{"compound": "LiGaBiAsO6", "space_group": "C2", "system": "(110) surface", "method": "ML-r²SCAN", "surface energy [J/m²]": 0.75}
{"compound": "Nb2Lu5Si5", "space_group": "P4/m", "method": "ML-r²SCAN", "resistivity at 300 K [μΩ cm]": 79}
{"compound": "mullite-type Al4Bi2O9", "system": "Ni(Al)", "method": "ML-HSE06", "remark": "further charges may be stable", "transition level above valence band (+1/0) [eV]": 0.36}
{"compound": "junction between Ga0.4375In0.5625As and Al0.875In0.125Sb, (001) orientation, at the in-plane lattice constant of GaAs", "method": "ML-HSE06 + spin-orbit coupling", "remark": "this method failed a lab check", "electron barrier from the first layer into the second [eV]": 0.39}
{"compound": "Ca(N3)2", "space_group": "Fddd", "method": "ML-PBE0", "predicted band gap [eV]": 5.63}
{"compound": "RaSiO3", "space_group": "P-1", "method": "ML-HSE06", "electronic permittivity": 2.82}
{"compound": "In2CdGeAs4", "space_group": "I-42m", "system": "Ni(Ge)", "method": "ML-HSE06", "remark": "further charges may be stable", "transition level above valence band (0/-1) [eV]": 0.15}
{"compound": "LiBe4P3", "space_group": "Cmcm", "method": "ML-r²SCAN", "mean electron mass [electron masses]": 0.35}
{"compound": "BiBO3", "space_group": "C2/m", "system": "(010) surface, from the bulk band edges", "method": "ML-r²SCAN", "ionization potential [eV]": 5.74}
{"compound": "1L HfS2/Bi (01-12) interface", "method": "ML-r2SCAN+rVV10 with HSE06 band edges", "remark": "this method failed a lab check", "electron barrier [eV]": 0.26}
{"compound": "BeCdSn2As4", "space_group": "I-42m", "system": "(100) surface", "method": "ML-r²SCAN", "ionization potential [eV]": 5.05}
{"compound": "amorphous TeS (atomic ratio Te:S = 89:11)", "method": "ML-r2SCAN+D3", "remark": "a learned potential made the glass", "formation energy [eV/atom]": 0.11}
{"compound": "junction between Y0.5La0.5InO3 and Sr0.5Ba0.5ZrO3, (001) orientation, at the in-plane lattice constant of YIn0.75Lu0.25O3", "method": "an ML model of a dielectric-dependent hybrid + spin-orbit coupling", "remark": "this method failed a lab check", "hole barrier from the first layer into the second [eV]": 0.58}
{"compound": "GeSeS", "space_group": "C2/m", "system": "Mn(Ge)", "method": "ML-r2SCAN+rVV10 with HSE06 band edges", "remark": "further charges may be stable", "transition level above valence band (0/-1) [eV]": 1.20}
{"compound": "amorphous Si–Sr–O (29.1 at.% Si, 6.4 at.% Sr and 64.5 at.% O)", "method": "ML-r²SCAN", "remark": "a learned potential made the glass", "static dielectric constant": 5.68}
{"compound": "Ba3As14", "space_group": "P21/c", "system": "C(As)", "method": "ML-r2SCAN+rVV10 with HSE06 band edges", "remark": "further charges may be stable", "transition level above valence band (0/-1) [eV]": 0.54}